Predictions of a model fitted to DFT for possibly hypothetical materials.

Cu7Se (Fm-3m) | ML-r²SCAN | λ_dip (reflectance): 474 nm